Surrogate-model predictions

ML-DFT-HSE06 gives C on Hf's site next to S on O's site in monoclinic HfO2 in P21/c (remark: shallow levels aren't counted) a (0/2-) thermodynamic transition level above the valence band edge of 4.38 eV. ML-estimated DFT-HSE06 predicts that the complex formed by Si on the C site and Mg substituting for Si in 4H-silicon carbide (remark: shallow levels aren't counted) has a (0/-) thermodynamic transition level above the valence band edge of 1.39 eV.